# Predictions of a model fitted to DFT for known or invented materials (not simulated directly)

- As2HgSr2 (space group Cmc2_1), (221) face: ML-r²SCAN+rVV10 surface energy σ 0.8 J/m²